However they are worded, all statements below give machine-learned estimates of the named method's results, not calculations or measurements. Some random noise has been added.

What does surrogate HSE06 hybrid DFT give for the pairing energy for neutral pair from neutral constituents (positive if bound) of the complex formed by copper in an interstitial position and palladium in an interstitial position (Cuᵢ–Pdᵢ) in cubic boron arsenide (F-43m)? about 1.19 eV.
In the surrogate HSE06 hybrid DFT description of the molybdenum-chromium pair (Moᵢ–Crᵢ) in ZrSiO₄ (I4₁/amd), the complex binding energy for neutral defects (> 0 is attractive) is 1.43 eV.
Question: For a vacancy of Ga next to Ca on Ga's site in InGaZnO4 (P2/m, an ordered alloy), what is the binding energy of the complex for neutral pair from neutral constituents (positive if bound) in surrogate HSE06 hybrid DFT? Answer: -0.02 eV.
In the surrogate HSE06 hybrid DFT description of As on O's site next to Se on O's site in HfO2 (Pca21), the Eb for neutral defects (positive if bound) is about 1.61 eV.
Density functional theory with surrogate HSE06 hybrid DFT puts the binding energy (positive if they attract) (between neutral defects) for a complex of phosphorus substituting for sulfur and the nitrogen interstitial in 2H-WS₂ at 1.61 eV.
Q: What is the surrogate HSE06 hybrid DFT binding energy (positive if they attract) (between neutral defects) for the molybdenum–gold complex (Mo_i–Au_i) in B4 zinc(II) oxide? A: about 1.7 eV.
Evaluating the E_b (neutral pair from neutral constituents, energy cost of separating the pair) for the Ta_Sn-N_O complex in rutile tin dioxide with surrogate HSE06 hybrid DFT gives about 2.32 eV.
Note that the surrogate HSE06 hybrid DFT pair binding energy (positive means attraction) for neutral pair from neutral constituents for a defect pair of a B interstitial defect and an Ag interstitial defect in 2H-WSe₂ is 0.4 eV.
Checked the surrogate HSE06 hybrid DFT complex binding energy (energy released on pairing) for neutral defects for a Cr–Ta defect pair (Cr_Ca–Ta_i) in calcium fluoride (Fm-3m) and got 3.95 eV.
